# Machine-learning estimates for possibly hypothetical materials (not simulated directly)

BaScSb (space group I4/mmm) | ML-r2SCAN+rVV10 | single-crystal elastic constant C13: 22 GPa
magnesium lanthanum iron oxide (Mg2LaFe3O8) (space group Pmc2_1) | ML-r2SCAN+U | single-crystal elastic constant C13: 113 GPa